Compound; Space group; Functional; Remark; Result
La2NbIr4Ge3; P-4m2; ML-r²SCAN; -; density 11.8 g/cm3
CaSrRh; P4/nmm; ML-r²SCAN; -; single-crystal elastic constant C33 45 GPa
non-crystalline InSnTe (atomic ratio In:Sn:Te = 39:32:29); -; ML-r2SCAN+rVV10; a learned potential made the glass; mean coordination number (MCN) 3.8
film of hexagonal Hf(101̄1) on tetragonal InGaP₂(100) [zincblende (110)]; -; ML-r2SCAN+rVV10 with HSE06 band edges; this method failed a lab check; hole injection barrier 1.03 eV
rhombohedral Si₃Cl₂O₄; R3̄, No. 148; ML-r2SCAN+rVV10 shifted to the HSE06 gap; -; long-wavelength refractive-index anisotropy 0.0220
trigonal Ba₃As₂PtO₉; P3̄m1, No. 164; ML-r2SCAN+U; -; θ_D 426 K
Mg15ZnGaCu2; C2; ML-r²SCAN; -; imaginary part of the interband dielectric function at 5 eV 1.11
triclinic Nb₂BiO₇; P1, No. 1; ML-r2SCAN+rVV10; -; density 6.45 g/cm3
tetragonal BiPd₂Ti; P4/mmm, No. 123; ML-r²SCAN; -; Young's modulus 80 GPa
tetragonal ZnGeAs₂(110)/orthorhombic perovskite NaMgF₃(010) junction; -; ML-r2SCAN+rVV10 with HSE06 band edges; -; conduction band step from NaMgF₃ to ZnGeAs₂ -3.16 eV
Nb2VW8; C2/m; ML-r²SCAN; -; energetic preference for ferromagnetism over the lowest-lying alternative ordering -2 meV per magnetic atom
cubic AlPdBa; P2₁3, No. 198; ML-r²SCAN; -; longitudinal acoustic velocity 3.39 km/s
orthorhombic Ca₂MgAlTe₈Pd₄; Ibam, No. 72; ML-r2SCAN+rVV10; -; negative of the ratio of the real to the imaginary part of the permittivity at 633 nm 0.00
monoclinic yttrium niobate (YNbO₄); P2/c, No. 13; ML-r2SCAN + spin-orbit coupling; -; spin-splitting energy ΔE (VB) 0.00 meV
tetragonal CuPrSbO; P4/nmm, No. 129; ML-r²SCAN; -; phonon free energy at 100 K 28.6 meV per atom
Nb33Zn2Si13; I422; ML-r²SCAN; -; magnetic moment per atom 0.000 μB/atom